Estimates, from a fitted model

For each compound: ML-estimated band gap E_g [eV]; ML-estimated modulus of compression [GPa]
Pr0.05Tm0.95N | 1.80, 180
GaN0.9999C0.0001 | 3.37, 210
Sr2CdSeO6 | 3.76, 120
GdSr4B3O10 | 5.82, 90
SrCaGa2O5 | 4.60, 110
KMg3V5Se2O20 | 2.84, 55
CsGe2Br5 | 3.06, 12
AgGaW2Te6 | 0.33, 37
KLa3Zn2O7 | 4.14, 100
PrTlS2 | 2.01, 43
YCoSeO | 0.97, 80
Mg4Ge3Se10 | 1.96, 43
O2Sm | 4.56, 170
InP0.77Sb0.23 | 0.90, 63
Cd1.8Re2Sn0.2O7 | 0.42, 170
Y4S3N2 | 2.30, 79
KRhO2 (R-3m) | 1.86, 130
SrTe0.6S0.4 | 3.60, 43
Hf0.97Zr0.03O2 | 5.66, 200
La2Sb0.9Ga0.1O2 | 0.48, 73
Sr2Sb2Se2.1S0.9O2 | 1.69, 41
Na2ZnSnTe4 (I-42m) | 1.00, 21
GeO1.2S0.8 | 4.16, 28
CsSnAsS5 | 2.26, 17